Estimated by a model fitted to DFT

ML-estimated HSE06 predicts that Li_i-V_O in α-quartz SiO2 (P3_221, No. 154) (remark: shallow levels aren't counted) has a (+1/+3) CTL above the VBM of 1.69 eV.
estimated HSE06 gives Be on Zr's site next to C on Zr's site in monoclinic ZrO2 (P21/c) (remark: shallow levels aren't counted) a (−2/0) CTL above the VBM of 1.67 eV.
surrogate HSE06 predicts that Mn_i-H_i in 4H-SiC (remark: shallow levels aren't counted) has a (0/+1) CTL above the VBM of 1.69 eV.
ML-predicted HSE06 predicts that Se_O-Cd_Hf in monoclinic HfO2 (P2_1/c, No. 14) (remark: shallow levels aren't counted) has a (+4/+6) CTL above the VBM of 0.28 eV.
estimated HSE06 gives interstitial H next to interstitial vanadium (V, which isn't a vacancy) in C (Fd-3m) (remark: shallow levels aren't counted) a (0/+1) CTL above the VBM of 3.22 eV.
ML-estimated HSE06 gives Ta_La-Sr_La in rhombohedral perovskite LaAlO3 (remark: shallow levels aren't counted) a (−2/−1) CTL above the VBM of 5.2 eV.
estimated HSE06 predicts that Sr_Ga-Sn_Ga in wurtzite GaN (P6_3mc, No. 186) (remark: shallow levels aren't counted) has a (0/+1) CTL above the VBM of 0.36 eV.
surrogate HSE06 gives Sc_Zr-Ca_Zr in zircon-type ZrSiO4 (remark: shallow levels aren't counted) a (0/+1) CTL above the VBM of 0.2 eV.
surrogate HSE06 gives Re on Zn's site next to Ta on Zn's site in wurtzite ZnO (P63mc) (remark: shallow levels aren't counted) a (+3/+4) CTL above the VBM of 1.27 eV.
surrogate HSE06 predicts that Mg_Si-In_Si in beta-Si3N4 (remark: shallow levels aren't counted) has a (0/+1) CTL above the VBM of 0.16 eV.
surrogate HSE06 predicts that N on S's site next to Sn on Zn's site in zinc-blende ZnS (F-43m) (remark: shallow levels aren't counted) has a (−1/+1) CTL above the VBM of 2.45 eV.
ML-predicted HSE06 predicts that a defect pair of vanadium in an interstitial position and Ta replacing Al in theta-Al2O3 (remark: shallow levels aren't counted) has a (0/+1) CTL above the VBM of 5 eV.
ML-HSE06 gives Sr_Hf-C_O in ordered Hf0.5Zr0.5O2 (Pc, No. 7) (an ordered alloy) (remark: shallow levels aren't counted) a (0/+2) CTL above the VBM of 3.18 eV.
ML-HSE06 gives F_i-Cl_O in beta-Ga2O3 (C2/m, No. 12) (remark: shallow levels aren't counted) a (+1/+2) CTL above the VBM of 0.34 eV.
estimated HSE06 predicts that C_i-Sc_Al in w-AlN (remark: shallow levels aren't counted) has a (+2/+4) CTL above the VBM of 0.67 eV.
estimated HSE06 gives La on B's site next to interstitial Co in h-BN (P63/mmc) (remark: shallow levels aren't counted) a (−1/0) CTL above the VBM of 4.92 eV.